Crystal; Symmetry; Case; Functional; Remark; Result
triclinic Ba6HfSi2Pd3O18; P1; -; ML-r2SCAN; -; effective mass (holes) 9.9 mₑ
Tl (10-10)–Bi2Te3 monolayer interface; -; -; ML-r2SCAN+rVV10; -; unrelaxed work of separation W_sep 0.45 J m⁻²
orthorhombic Na6NpNb2N6; Ibam; (211) facet; ML-PBEsol; -; surface energy σ 0.58 J m⁻²
ZrGe2/CdSe (0001); -; -; ML-r2SCAN; -; specific interface energy γ_i -0.61 J m⁻²
Rh (001) in contact with SrMoO3 (110); -; -; ML-r2SCAN+rVV10; this method failed a lab check; interfacial work of separation 2.54 J m⁻²
melt-quenched amorphous 57.4Lu2O3·19.7TiO2·16.4MgO·6.6Ta2O5; -; -; ML-r2SCAN+rVV10; a learned potential made the glass; E-modulus 122 GPa
orthorhombic GeBPO5; Pmmn; (001) facet, from the bulk band edges; ML-HSE06; -; VBM depth below vacuum 7.34 eV
melt-quenched amorphous Si0.7Sc0.24Zr0.06O1.321N0.373; -; -; ML-r2SCAN+rVV10; a learned potential made the glass; mass density (ρ) 2.99 g/cm³
monoclinic BiAl7N8; Cm; silicon substitutional on aluminum; ML-r2SCAN with HSE06 band edges; further charges may be stable; E(+/0) - E_VBM 2.63 eV
SbN2Se2; C2/m; (110) surface; ML-r2SCAN+rVV10; -; work function Φ 4.98 eV
Si1−xGex (x = 0.28125)/Ge heterojunction grown on Si0.75Ge0.25(001); -; -; ML-HSE06+SOC; this method failed a lab check; barrier height for electrons going from Si0.71875Ge0.28125 to Ge 0.33 eV
I41/amd Mo2N(001) on Fm-3m CaO(100); -; -; ML-r2SCAN+rVV10 with HSE06 band edges; this method failed a lab check; n-type SBH 1.62 eV
monoclinic BaPb5O11; P2_1/c; oxygen interstitial, growth conditions most conducive to defect formation; ML-r2SCAN with HSE06 band edges; further charges may be stable; defect formation energy E^f for a mid-gap Fermi level 1.46 eV
BP; F-43m; B migration by the vacancy mechanism, charge: 3, path: the easiest; ML-r2SCAN on a learned potential's paths; -; migration barrier 3.70 eV
InTa on HfO2; -; -; ML-r2SCAN; "a learned potential made the glass; this method failed a lab check"; effective gate work function φ_m,eff 3.98 eV
monoclinic Li4La3NdO8; Cm; -; ML-r2SCANh; -; static dielectric constant κ 23.7